Neural-network predictions for known or invented materials.

We ran ML-r2SCAN+rVV10 with HSE06 band edges on the P63/mmc CuAlO2(11-20)/Pmc21 AlInN2(010) [wurtzite (10-10)] heterointerface and found that its VBM of CuAlO2 relative to AlInN2 is 0.36 eV.
When amorphous tantalum titanium lanthanum oxide (Ti/(Ta+Ti+La) = 0.27, La/(Ta+Ti+La) = 0.11) is calculated with ML-r2SCAN with HSE06's shift (remark: a learned potential made the glass; this method failed a lab check), the predicted optical band gap (Tauc) is 4.39 eV.